Machine-learning estimates, not calculations

According to ML-predicted r2SCAN+rVV10, TbMg(110) (Pm-3m)/Ni3P(100) (I-4) has an ideal work of separation of 3.32 J/m².
At the ML-predicted r2SCAN+rVV10 level, Pm-3m ScAl3(100) on R-3m Al4C3(0001) (remark: this method failed a lab check: work of separation) shows an ideal work of separation of 1.22 J/m².
At the ML-predicted r2SCAN+rVV10 level, I41/amd YSi2(001) on I41/amd TiO2(112) (remark: this method failed a lab check: work of separation) shows an ideal work of separation of 0.8 J/m².
According to ML-predicted r2SCAN+rVV10, YB2(10-11) (P6/mmm)/Mg2Sn(110) (Fm-3m) (remark: this method failed a lab check: work of separation) has an ideal work of separation of 1.75 J/m².
According to ML-predicted r2SCAN+rVV10, Pm-3m YPt3(100) on P-3m1 SrZn2P2(10-11) (remark: this method failed a lab check: work of separation) has an ideal work of separation of 1.99 J/m².
According to ML-predicted r2SCAN+rVV10, Au(100) (Fm-3m)/TaRu(110) (P4/mmm) has an ideal work of separation of 3.83 J/m².
According to ML-predicted r2SCAN+rVV10, Pd7Se2(10-1) (P21/c)/MgS(100) (Fm-3m) (remark: this method failed a lab check: work of separation) has an ideal work of separation of 1.05 J/m².
According to ML-predicted r2SCAN+rVV10, Nb5Ge3(101) (I4/mcm)/Pt2Ge(11-21) (P-62m) has an ideal work of separation of 3.84 J/m².
According to ML-predicted r2SCAN+rVV10, C(0001) (P63/mmc)/CuAl(10-1) (C2/m) has an ideal work of separation of 0.37 J/m².
At the ML-predicted r2SCAN+rVV10 level, Fd-3m LaRu2(110) on P21/c LaTaO4(100) (remark: this method failed a lab check: work of separation) shows an ideal work of separation of 1.61 J/m².
According to ML-predicted r2SCAN+rVV10, TmTl(100) (Pm-3m)/Cs2SnCl6(100) (Fm-3m) (remark: this method failed a lab check: work of separation) has an ideal work of separation of 1.26 J/m².
According to ML-predicted r2SCAN+rVV10, NdMg2(110) (Fd-3m)/MgCl2(0001) (P-3m1) (remark: this method failed a lab check: work of separation) has an ideal work of separation of 0.24 J/m².